Surrogate-model predictions

At the ML-estimated r2SCAN+rVV10 level, cubic InP(110) deposited on cubic Cs2PtCl6(110) shows a work of separation per unit area of 0.3 J m-2.
At the ML-estimated r2SCAN+rVV10 level, Mo(110) deposited on berlinite-type GaPO4(01−12) (remark: this method failed a lab check: a work of adhesion's change between two substrates) shows an interface separation energy of 1.8 J m-2.
According to ML-estimated r2SCAN+rVV10, fluorite-type NiSi2(111) deposited on hexagonal CuS(0001) has a work of separation per unit area of 2.1 J m-2.
At the ML-estimated r2SCAN+rVV10 level, cubic LiCl(100) deposited on rhombohedral Ge4As2Te7(0001) shows a work of separation per unit area of 0.3 J m-2.